Output of a DFT surrogate (not calculations):

Task: estimate the ML-r2SCAN meta-GGA result for Ac2YAg3Te3O3 (space group No. 129).
Answer: hole mass 0.50 m_e

Q: What does ML-r²SCAN+U give for Li4CoSbO6 (space group No. 5)?
A: The hole mass is 6.3 m_e.

Task: estimate the ML-r2SCAN meta-GGA result for NiTe2AsOs2 (space group No. 14).
Answer: hole mass 0.73 m_e

Task: estimate the ML-r²SCAN+rVV10 result for AlO(NO3) (space group No. 13).
Answer: hole mass 5.5 m_e

Q: What does ML-r2SCAN meta-GGA give for RbNpN2 (space group C2/m)?
A: The hole mass is 5.4 m_e.

Q: What does ML-r2SCAN meta-GGA give for Ba24MnSi7Bi2O43 (space group No. 2)?
A: The hole mass is 13.5 m_e.

Task: estimate the ML-HSE06 with spin-orbit coupling where it matters, averaged at 300 K, over all directions result for ZnBeTe2 (space group No. 92).
Answer: mean hole mass in HSE06 0.52 mₑ

Q: What does ML-r²SCAN+rVV10 give for CsAg3TeS (space group No. 156)?
A: The hole mass is 0.65 m_e.

Task: estimate the ML-r²SCAN+U result for Sr2NbSbO6 (space group No. 2).
Answer: hole mass 1.01 m_e

Q: What does ML-r2SCAN meta-GGA give for Cr(NO3)2 (space group No. 31)?
A: The hole mass is 10.1 m_e.

Task: estimate the ML-r²SCAN+rVV10 result for Lu2InSnCI5 (space group No. 2).
Answer: hole mass 0.53 m_e

Task: estimate the ML-r2SCAN meta-GGA result for KPuF5 (space group No. 15).
Answer: hole mass 21.7 m_e

Task: estimate the ML-r²SCAN+rVV10 result for Te9H10Br2O5 (space group P-1).
Answer: hole mass 1.14 m_e

Task: estimate the ML-r2SCAN meta-GGA result for AlCuPNO8 (space group C2/m).
Answer: hole mass 6.1 m_e

Q: What does ML-r2SCAN meta-GGA give for Al4GeTe4 (space group No. 82)?
A: The hole mass is 0.81 m_e.

Q: What does ML-r2SCAN meta-GGA give for PbBrF (space group P4/nmm)?
A: The hole mass is 1.35 m_e.